A machine-learned model estimated all of the following values to approximate the stated functional; they are not calculations or measurements. Some random noise has been added.

ML-predicted HSE | the C2V complex in diamond-cubic Ge (Fd-3m) with Co at an interstitial site attached | interstitial trapping energy (energy before capture minus energy after, neutral charge states throughout) | 3.63 eV
Here the segregation energy for Rh₃Se₈ (relaxed from COD 9008145) on Si(001) with substitutional Ge on the Si site at the interface (remark: an idealized interface) is given by ML-predicted r²SCAN as -0.14 eV.
The value we adopt for the ML-predicted r²SCAN interface segregation energy (referenced to the dopant inside the semiconductor, negative if the best interface site attracts it) of a single Sb atom replacing Si placed at the Ti₃Au (relaxed from COD 1510314)-on-Si(001) interface (remark: an idealized interface) is about -1.05 eV.
Here the dopant segregation energy (positive if the dopant prefers the semiconductor interior to every interface site) for the Ni₃Ge (Cu3Au type)/Ge(111) heterointerface hosting an interstitial Ru atom (remark: an idealized interface) is given by ML-predicted r²SCAN as about -2.7 eV.
System: Ir(111) on GaN(10-10) (wurtzite structure) with Cl at a dose of 1.2e15 cm^-2 between them (remark: not checked against measurements); functional: ML-predicted r²SCAN; relaxed work of separation (impurity left on the energetically preferred surface): about 0.86 J/m².
Density functional theory with ML-predicted r²SCAN puts the dopant segregation energy (positive if the dopant prefers the semiconductor interior to every interface site) for the a-Y₂Zr₂O₇/Si₃Ge(001) heterointerface hosting the B interstitial (remark: an idealized interface; a learned potential made the glass) at about -3.6 eV.
With exchange and correlation described by ML-predicted HSE, the interstitial-to-cluster binding energy for an interstitial H atom bound to the Sn4V complex in Si (remark: all defects neutral) is 1.5 eV.
